Properties predicted by machine learning (not first-principles results).

ML-r2SCAN+rVV10 with HSE06 band edges run on CdZn3Te4 (P-43m), F on Te's site, in the growth that favours it most (remark: further charges may be stable) finished: formation energy in the +1 charge state with the Fermi level at the valence band maximum = 0.7 eV